{"formula": "ZnGaNS", "sg": "R3m", "xc": "ML-DFT (r2SCAN)", "maximum ωLO(Γ) [1/cm]": 657}
{"formula": "sodium hexafluoroplatinate(IV)", "sg": "P42/mnm, tetragonal", "xc": "ML-DFT (r2SCAN)", "maximum ωLO(Γ) [1/cm]": 628}
{"formula": "CaMnO4Zr", "sg": "Imma, orthorhombic", "xc": "ML-DFT (r2SCAN)", "maximum ωLO(Γ) [1/cm]": 664}
{"formula": "Al2NP", "sg": "I-42d, tetragonal", "xc": "ML-DFT (r2SCAN)", "maximum ωLO(Γ) [1/cm]": 723}
{"formula": "Cr3Mn2O8", "sg": "P2, monoclinic", "xc": "ML-r2SCAN+U", "maximum ωLO(Γ) [1/cm]": 706}
{"formula": "CuF7FeNi", "sg": "P-3, trigonal", "xc": "ML-r2SCAN+U", "maximum ωLO(Γ) [1/cm]": 597}
{"formula": "Ac2(MoO4)3", "sg": "C2/c", "xc": "ML-DFT (r2SCAN)", "maximum ωLO(Γ) [1/cm]": 955}
{"formula": "Al7As7Si4", "sg": "P3m1, trigonal", "xc": "ML-DFT (r2SCAN)", "maximum ωLO(Γ) [1/cm]": 452}
{"formula": "Li3Sc5Zn6In2S18", "sg": "I-4", "xc": "ML-DFT (r2SCAN)", "maximum ωLO(Γ) [1/cm]": 415}
{"formula": "Na2PtS2", "sg": "Pnnn, orthorhombic", "xc": "ML-DFT (r2SCAN)", "maximum ωLO(Γ) [1/cm]": 348}
{"formula": "Cs2K2TeO5", "sg": "P-421m", "xc": "ML-DFT (r2SCAN)", "maximum ωLO(Γ) [1/cm]": 721}
{"formula": "AgF3Pb", "sg": "Pm-3m, cubic", "xc": "ML-r2SCAN+U", "maximum ωLO(Γ) [1/cm]": 368}
{"formula": "FeBiTiO5", "sg": "Cmc21", "xc": "ML-r2SCAN+U", "maximum ωLO(Γ) [1/cm]": 835}
{"formula": "NaScP2O7", "sg": "C2", "xc": "ML-DFT (r2SCAN)", "maximum ωLO(Γ) [1/cm]": 1256}
{"formula": "AgLaSe4Zr", "sg": "Pca21, orthorhombic", "xc": "ML-r2SCAN+rVV10", "maximum ωLO(Γ) [1/cm]": 251}
{"formula": "Li3VO3S", "sg": "P21/c", "xc": "ML-DFT (r2SCAN)", "maximum ωLO(Γ) [1/cm]": 954}
{"formula": "PtP2S6", "sg": "R3", "xc": "ML-r2SCAN+rVV10", "maximum ωLO(Γ) [1/cm]": 594}
{"formula": "Ba3Nb2O2(PO4)4", "sg": "P-1", "xc": "ML-DFT (r2SCAN)", "maximum ωLO(Γ) [1/cm]": 1222}
{"formula": "Dy3HgInSe7", "sg": "P63, hexagonal", "xc": "ML-DFT (r2SCAN)", "maximum ωLO(Γ) [1/cm]": 242}
{"formula": "Cl7RbTi2", "sg": "P2/c, monoclinic", "xc": "ML-r2SCAN+U+rVV10", "maximum ωLO(Γ) [1/cm]": 413}
{"formula": "barium titanium trisulfide", "sg": "R3m, rhombohedral", "xc": "ML-DFT (r2SCAN)", "maximum ωLO(Γ) [1/cm]": 409}
{"formula": "CdI6Rb4", "sg": "P4/mnc, tetragonal", "xc": "ML-r2SCAN+rVV10", "maximum ωLO(Γ) [1/cm]": 146}
{"formula": "MgBe3O4", "sg": "Cmcm", "xc": "ML-DFT (r2SCAN)", "maximum ωLO(Γ) [1/cm]": 1048}
{"formula": "sodium aluminum double tungstate", "sg": "C2/c, monoclinic", "xc": "ML-DFT (r2SCAN)", "maximum ωLO(Γ) [1/cm]": 1034}
{"formula": "alpha-Al2Ca3N4", "xc": "ML-DFT (r2SCAN)", "maximum ωLO(Γ) [1/cm]": 799}
{"formula": "AgF4Fr2", "sg": "Cmce, orthorhombic", "xc": "ML-DFT (r2SCAN)", "maximum ωLO(Γ) [1/cm]": 430}
{"formula": "Au4Br6H9Sc3Se2", "sg": "P3, trigonal", "xc": "ML-r2SCAN+rVV10", "maximum ωLO(Γ) [1/cm]": 2277}
{"formula": "Bi2Li4O10W", "sg": "Pc, monoclinic", "xc": "ML-r2SCAN+U", "maximum ωLO(Γ) [1/cm]": 834}
{"formula": "Cs3LiNd4Se8", "sg": "C2/c, monoclinic", "xc": "ML-r2SCAN+rVV10", "maximum ωLO(Γ) [1/cm]": 246}
{"formula": "AuBiGd2O6", "sg": "P-1, triclinic", "xc": "ML-DFT (r2SCAN)", "maximum ωLO(Γ) [1/cm]": 663}
{"formula": "GeK6O7Ru", "sg": "Pca21, orthorhombic", "xc": "ML-DFT (r2SCAN)", "maximum ωLO(Γ) [1/cm]": 762}
{"formula": "Zn2ThSe4", "sg": "P-1", "xc": "ML-DFT (r2SCAN)", "maximum ωLO(Γ) [1/cm]": 254}